{"compound": "SrSiF6·2H2O", "space_group": "C2/m", "system": "temperature: 300", "method": "ML-r²SCAN", "mean κ_lat at 300 K with no phonon–isotope scattering (r2SCAN phonon BTE) [W/mK]": 1.69}
{"compound": "ZrSiSe3S", "space_group": "Cmc21", "system": "at 300 K", "method": "ML-r2SCAN+rVV10", "κ_lat without phonon-isotope scattering [W/mK]": 8.7}
{"compound": "Ca5As3O13", "space_group": "P63/m, No. 176", "system": "T/K = 300", "method": "ML-r²SCAN", "κ_lat without phonon-isotope scattering [W/mK]": 1.19}
{"compound": "LaSm7As8O32", "space_group": "I4/m, No. 87", "system": "T/K = 300", "method": "ML-r²SCAN", "κ_lat without phonon-isotope scattering [W/mK]": 4.1}
{"compound": "V2MoO5", "space_group": "Cc, No. 9", "system": "T/K = 300", "method": "ML-r2SCAN+U", "κ_lat without phonon-isotope scattering [W/mK]": 12.1}
{"compound": "InBiTeSe3", "space_group": "P31, No. 144", "system": "T/K = 300", "method": "ML-r2SCAN+rVV10", "κ_lat without phonon-isotope scattering [W/mK]": 0.66}
{"compound": "LiGeS", "space_group": "P-1, No. 2", "system": "T/K = 300", "method": "ML-r²SCAN", "κ_lat without phonon-isotope scattering [W/mK]": 3.7}
{"compound": "La2HgO4", "space_group": "P63mc, No. 186", "system": "T/K = 300", "method": "ML-r²SCAN", "κ_lat without phonon-isotope scattering [W/mK]": 4.4}